1. SmCu6Sb2 (P4/mmm): ML-r²SCAN states at Fermi level with spin-orbit coupling 0.30 per eV per atom